Within ML-HSE06, Rb2PtTe2 (space group Immm) is found to have an electronic permittivity of 5.87.
A dilute W solute in Ta (space group Im-3m) was studied in ML-r2SCAN, where its heat of solution from its element equals -0.17 eV.
the In(101)–VN(110) interface was studied in ML-r2SCAN+rVV10 (remark: this method failed a lab check), where its work of separation equals 1.87 J/m².
the interface of Al0.75Ga0.25As0.25Sb0.75 with Sn0.0625Ge0.9375 on InP(001) was studied in ML-HSE06 + SOC (remark: this method failed a lab check), where its electron barrier from the first layer into the second equals -0.73 eV.
Within ML-HSE06 + SOC, In0.875Ga0.125As/MgS0.5Se0.375Te0.125 on InP(001) (remark: this method failed a lab check) is found to have an electron barrier from the first layer into the second of 1.28 eV.
Within ML-HSE06, the (201) surface of Mg3Zn3Cd6Se4S8 (space group C2, No. 5) (from the bulk band edges) is found to have an ionization energy of 6.69 eV.
Within ML-r2SCAN, Ba2ZnNi3As4 (space group P-4m2, No. 115) is found to have a plasma frequency of 3.43 eV.
the Te2O5(001) (P2_1)/PrOCl(001) (P4/nmm) heterointerface was studied in ML-r2SCAN+rVV10 with HSE06 band edges (remark: 4f levels left out), where its valence offset (film less substrate) equals -0.78 eV.
amorphous 44.9Nb2O5–29SiO2–26.1TiO2 (mol%) was studied in ML-r2SCAN+rVV10 (remark: a learned potential made the glass), where its density equals 3.78 g/cm³.
Within ML-r2SCAN, La6Mn2CuO6 (space group I4/mmm) is found to have a shear modulus of 43.1 GPa.
amorphous Al46Mg40La10Si4 oxide was studied in ML-HSE06 (remark: a learned potential made the glass), where its predicted gap with tail states equals 4.99 eV.
Within ML-r2SCAN with HSE06's shift, a-P50As2Te48 (remark: a learned potential made the glass; this method failed a lab check) is found to have a predicted Tauc gap of 0.58 eV.